Estimates, from a fitted model

Yes — the room-temperature ML-estimated bulk modulus of LaZn₄Sb₁₂ (lanthanum zinc antimonide) is 49.8 GPa.
A: S₈SnTa₆ has an ML-estimated bulk modulus of 130 GPa.